Output of a DFT surrogate for known or invented materials (not calculations):

ML-r²SCAN run on rhombohedral Ba7In16Li4V4 [R3m, rhombohedral] finished: elastic stiffness C12 = 22 GPa
ML-r²SCAN run on YCr6Sn6 [P6/mmm] finished: elastic stiffness C12 = 31 GPa
ML-r²SCAN run on Mg5Au3Sn [P63/mcm] finished: elastic stiffness C12 = 61 GPa
ML-r²SCAN+rVV10 run on monoclinic Nb2P2Rb2S11 [P21/m, monoclinic] finished: elastic stiffness C12 = 9 GPa
ML-r²SCAN run on tetragonal La2Te5Ti [I4/m, tetragonal] finished: elastic stiffness C12 = 34 GPa
ML-r²SCAN+U run on LaCu3In4O12 [P63/mmc] finished: elastic stiffness C12 = 143 GPa
ML-r²SCAN+rVV10 run on orthorhombic Ag4LaScTe8Y2 [I222, orthorhombic] finished: elastic stiffness C12 = 35 GPa
ML-r²SCAN run on Zr6RhSn2 [Cm] finished: elastic stiffness C12 = 82 GPa
ML-r²SCAN run on tetragonal Br4CuIrP2 [P4212, tetragonal] finished: elastic stiffness C12 = 19 GPa
ML-r²SCAN run on BPtZnGa [Pmmm] finished: elastic stiffness C12 = 117 GPa
ML-r²SCAN+rVV10 run on V6Mo2WS6N12 [Immm] finished: elastic stiffness C12 = 87 GPa
ML-r²SCAN run on rhombohedral Al5Pt18Ta12W5 [R-3m, rhombohedral] finished: elastic stiffness C12 = 170 GPa